All results below come from a machine-learned surrogate that estimates what the named method would give; none is a calculation or measurement. Some random noise has been added.

The estimated r²SCAN+rVV10 result for the interfacial work of separation (both surfaces relaxed, impurity retained by the one that binds it more strongly) of a layer of nickel monoaluminide (110) on a substrate of cobalt monosilicide (001) with a sheet density of 7.8e14 Cl atoms per cm² sandwiched between them (remark: this method has passed no lab check, and failed one on pairs that react) is 0.7 J/m2.
The pairing energy for neutral defects (positive = bound) obtained with estimated HSE for platinum at an interstitial site adjacent to substitutional tellurium on the fluorine site (Pt_i–Te_F) in calcium fluoride (Fm-3m, #225) is about 6.3 eV.
Note on the Pdᵢ–Sb_Si pair in zinc-blende SiGe (ordered mixed crystal): association energy (neutral defects, energy released on pairing) with estimated HSE is about 0.3 eV.
The estimated r²SCAN result for the energy of segregation (dopant at the optimal interface site minus dopant in the semiconductor) of Cl at an interstitial site at the interface that silicon (111) forms with platinum monogermanide (MnP type) (remark: an idealized interface) is about -2.55 eV.
As for an interface holding 1.1e15 atoms/cm² of B between magnesium (0001) and V-terminated trivanadium silicide (001) (remark: not checked against measurements), the relaxed work of separation with estimated r²SCAN comes out at 2.1 J/m2.
The short answer is that the estimated HSE binding energy (positive if bound) for neutral pair from neutral constituents for a pair made of a substitutional Sb impurity at the Ga site and a substitutional Ag impurity at the Ga site (Sb$_{Ga}$–Ag$_{Ga}$) in gallium phosphide is 2.6 eV.
For the E_bind (neutral pair from neutral constituents, energy cost of separating the pair) of a complex of a Co dopant on a Ge site and a Re dopant on a Ge site in zinc-blende SiGe (atomically ordered alloy), estimated HSE yields 0.2 eV.
Using estimated HSE, we find that the E$_{b}$ for neutral pair from neutral constituents (energy cost of separating the pair) for the zirconium-tellurium pair ($\mathrm{Zr_{i}}$–$\mathrm{Te_{O}}$) in cubic In$_{2}$O$_{3}$ is -0.32 eV.
In estimated r²SCAN+rVV10, the interfacial work of separation associated with the lead (111)/Hf-terminated hafnium diboride (0001) stack with B at 1.29 monolayer coverage between the layers (remark: this method has passed no lab check, and failed one on pairs that react) is 2.1 J/m2.
Property: Eb (neutral pair from neutral constituents, positive if bound); system: a complex of a substitutional hydrogen impurity at the oxygen site and scandium at an interstitial site (H_O–Scᵢ) in rock-salt magnesium oxide; estimated HSE value: 3.5 eV.
Estimated HSE puts the binding energy (positive = bound) for neutral defects for interstitial Ni next to interstitial W in zinc-blende GaP (F-43m) at about 1.08 eV.
Modelling the Nb_i defect where a-HfO<sub>2</sub> meets germanium (001) (remark: an idealized interface; a learned potential made the glass) with estimated r²SCAN, one finds that the segregation energy per atom (most stable interface position minus a position inside the semiconductor) is -3.0 eV.
When one Co atom in an interstitial position located at the germanium (110)/yttrium monosilicide boundary (remark: an idealized interface) is treated with estimated r²SCAN, the segregation energy (best interface site versus semiconductor bulk, negative values favour pile-up) is -2.3 eV.
For copper (001) on TiO2-terminated barium titanate (001) with F at 12.6 atoms per nm² where the two meet (remark: this method failed a lab check: a work of adhesion's change between two substrates), we find the estimated r²SCAN+rVV10 relaxed work of adhesion to be 1.5 J/m2.
Q: What is the estimated HSE E_bind for neutral defects (positive means attraction) for Te on Se's site next to interstitial Na in 2H-WSe2 (P63/mmc)? A: 0.5 eV.
